# Machine-learning estimates for known or invented materials

[ML-r²SCAN+U] AlCrGeO6 [P42nm], at 300 K: median speed (heat carriers) = 4.94 km/s